ML-r²SCAN+rVV10 predicts that a (001)-oriented Si(SO3)2 surface in No. 84 has a VBM depth below vacuum of 7.25 eV.
ML-r²SCAN predicts that NaCoNb2O4 in No. 164 (evaluated at temperature T = 300 K) has a monoisotopic lattice thermal conductivity of 24.0 W m-1 K-1.
ML-r²SCAN gives Cu6Be17Ga in No. 160 an intraband plasma frequency of 4.50 eV.
ML-r²SCAN+rVV10 gives the neutral Ag vacancy in pirquitasite (Ag2ZnSnS4) in No. 82 (Ag-rich regime) an E_form of 1.00 eV.
ML-HSE06 + SOC gives the InAsP (37.5% P)/InGaAs (50% In) interface (substrate: AlAs0.375Sb0.625(001)) (remark: this method failed a lab check) a ΔEv (InAs0.625P0.375 relative to In0.5Ga0.5As) of -0.18 eV.
ML-r²SCAN gives UCrGeRuSe2O4 in P4/mmm a K0 of 145 GPa.
ML-r²SCAN+rVV10 gives trigonal Ta2C (01-11)/cubic Cu (110), coincidence cell 3 (remark: this method failed a lab check) a work per unit area to separate the interface into two free surfaces of 3.36 J m-2.
an ML model of a dielectric-dependent hybrid + SOC gives the La0.5Bi0.5InO3/CaHf0.5Sn0.5O3 interface (substrate: NdScO3(001)) (remark: this method failed a lab check) a ΔEc (CaHf0.5Sn0.5O3 relative to La0.5Bi0.5InO3) of 1.34 eV.